Machine-learning estimates, not calculations

According to ML-DFT-HSE06, a complex of Y substituting for Hf and a Ni interstitial defect in m-HfO2 (remark: shallow levels aren't counted) has a transition level above valence band (0/-1) of 3.54 eV.
According to ML-DFT-HSE06, Ta on Ga's site next to Y on Ga's site in wurtzite GaN (P63mc) has a binding energy (positive if they attract) (Ta_Ga(0) + Y_Ga(0) → Ta_Ga–Y_Ga(0)) of 0.26 eV.
At the ML-DFT-HSE06 level, a complex of Cl substituting for C and a Li interstitial defect in 4H-SiC (remark: shallow levels aren't counted) shows a transition level above valence band (+1/0) of 2.42 eV.
At the ML-DFT-HSE06 level, a complex of Zn substituting for Al and a C interstitial defect in alpha-Al2O3 (R-3c, No. 167) shows a binding energy (positive if they attract) (Zn_Al(-1) + C_i(+1) → Zn_Al–C_i(0)) of 0.81 eV.
At the ML-predicted DFT-HSE06 level, a complex of In substituting for Zn and a Cl interstitial defect in ZnO shows a binding energy (positive if they attract) (In_Zn(+1) + Cl_i(+1) → In_Zn–Cl_i(+2)) of -0.57 eV.
At the ML-estimated DFT-HSE06 level, In on Zr's site next to Zn on Zr's site in monoclinic ZrO2 (P21/c) shows a binding energy (positive if they attract) (In_Zr(0) + Zn_Zr(0) → In_Zr–Zn_Zr(0)) of 0.99 eV.
According to ML-predicted DFT-HSE06, a complex of Li substituting for Al and an O interstitial defect in AlN (remark: shallow levels aren't counted) has a transition level above valence band (-1/-2) of 2.23 eV.
According to ML-estimated DFT-r2SCAN, migration of the Ta interstitial in hexagonal La2O3 (P-3m1, No. 164) (neutral) has a migration barrier of 1.19 eV.
According to surrogate DFT-HSE06, a complex of C substituting for O and Se substituting for O in alpha-quartz SiO2 (remark: shallow levels aren't counted) has a transition level above valence band (+2/+1) of 2.2 eV.
According to ML-predicted DFT-HSE06, interstitial Fe next to interstitial O in beta-Si3N4 (P63/m) (remark: shallow levels aren't counted) has a transition level above valence band (0/-1) of 2.4 eV.
At the surrogate DFT-HSE06 level, Ga on Ti's site next to Te on O's site in rutile TiO2 (P42/mnm) (remark: shallow levels aren't counted) shows a transition level below conduction band (+5/+3) of 2.52 eV.
According to ML-DFT-HSE06, a complex of a N interstitial defect and a N interstitial defect in diamond (C) (remark: shallow levels aren't counted) has a transition level below conduction band (0/-2) of 0.48 eV.